Surrogate-model predictions

[ML-r²SCAN+rVV10] BeSe(111)A on top of SrMg2N2(0001): ideal work of separation (W_sep) = 2.07 J/m^2
[ML-r²SCAN+rVV10] YPt2(110) on top of RbLaS2(10-14) (remark: this method failed a lab check: work of separation): ideal work of separation (W_sep) = 1.26 J/m^2